ScIn$_{2}$PSe$_{2}$ (I-4m2) was studied in ML-r2SCAN+rVV10, quasi-harmonic to first order, where its r2SCAN-calculated average linear thermal expansivity at T = 300 K equals 7 10⁻⁶/K.

Within ML-r2SCAN+rVV10, tetragonal AlGaAs$_{2}$ (100) [zincblende (110)]/cubic YZn (100) (remark: this method failed a lab check) is found to have a work of separation (WoS) of 2.2 J/m².

Within ML-r2SCAN with HSE06's shift, glassy Ge$_{0.1}$Si$_{0.4}$S$_{0.5}$ (remark: a learned potential made the glass; this method failed a lab check) is found to have an estimated optical gap E$_{opt}$ from Tauc extrapolation of 2.0 eV.

Nb$_{4}$Ge$_{3}$H$_{4}$PbSe$_{20}$ (P2$_{1}$/c) was studied in ML-r2SCAN meta-GGA, where its electron band mass equals 1.7 mₑ.

Within ML-r2SCAN+rVV10, tetragonal Ba$_{4}$Sb$_{2}$O (001)/hexagonal Si$_{3}$N$_{4}$ (10-10) (remark: this method failed a lab check) is found to have a work of separation (WoS) of 1.7 J/m².

Within ML-r2SCAN meta-GGA, Ca$_{3}$Cu on top of a-ZrO$_{2}$ (remark: a learned potential made the glass; this method failed a lab check) is found to have a Φ$_{m}$,eff of 3.6 eV.

glassy Te$_{54}$Se$_{26}$Ga$_{20}$ was studied in ML-r2SCAN+rVV10 (remark: a learned potential made the glass), where its gravimetric density equals 5.3 g/cc.

the YScO$_{3}$/KNb$_{0.5}$Sb$_{0.5}$O$_{3}$ heterojunction, (001) orientation, at the in-plane lattice constant of AgNbO$_{3}$ was studied in an ML model of a dielectric-dependent hybrid+SOC (remark: this method failed a lab check), where its valence band offset (YScO$_{3}$ relative to KNb$_{0.5}$Sb$_{0.5}$O$_{3}$) equals 0.4 eV.